MgHfSe3 (P6322), Se on Mg's site
functional: ML-HSE06
remark: further charges may be stable
transition level ε(+/0) measured from the VBM: 0.44 eV

monoclinic Li4O6PbPo (C2)
functional: ML-r2SCAN
heat of formation: -1.55 eV per atom

film of PtS(110) on cubic ZnS(110)
functional: ML-r2SCAN+rVV10 with HSE06 band edges
valence band step from the substrate to the film: 1.00 eV

amorphous Ta58Ti26Zr9W7 oxide
functional: ML-r2SCAN+rVV10
remark: a learned potential made the glass
material density: 6.53 g/cm3

SiNiRhAu (Cmmm)
functional: ML-r2SCAN
predicted band gap E_g: 0.00 eV

tetragonal BaCd8Er2Sr6 (I4/m)
functional: ML-r2SCAN
shear elastic modulus: 15.9 GPa

amorphous Ge27Al33Se40
functional: ML-r2SCAN+rVV10
remark: a learned potential made the glass
E-modulus: 57 GPa

largely disordered Zn3Cu electrode on a-Al2O3, with 4.5 O/nm² at the interface
functional: ML-r2SCAN
remark: a learned potential made the glass; this method failed a lab check
effective metal work function: 4.90 eV

monoclinic Au2NbPd2(13-1) (C2/m)
functional: ML-r2SCAN
surface energy σ: 1.56 J/m2

1L-antimonene in contact with Mo(100)
functional: ML-r2SCAN+rVV10 with HSE06 band edges
remark: this method failed a lab check
n-type SBH: 1.09 eV

monoclinic C2Dy2Se (C2/c)
functional: ML-r2SCAN
bulk modulus B_0: 89 GPa

monoclinic BiCoO6U (C2)
functional: ML-r2SCAN+D4
shear elastic modulus: 45.2 GPa

BaNiO3 (P63/mmc), Sn on O's site, in the growth that favours it most
functional: ML-r2SCAN with HSE06 band edges
remark: further charges may be stable
defect formation energy with E_F halfway between the VBM and CBM: 5.11 eV

CaAu5/3C-SiC(110) interface
functional: ML-r2SCAN
interfacial energy: 1.79 J/m2

GaSb0.75As0.25/Ga0.6875In0.3125P heterojunction grown on InP0.875Sb0.125(110)
functional: ML-HSE06 with spin–orbit coupling
remark: this method failed a lab check
conduction band step from the first layer to the second layer: -0.35 eV

1L-WSi2N4 in contact with Ag(111)
functional: ML-r2SCAN+rVV10
unrelaxed interfacial cleavage energy: 0.45 J/m2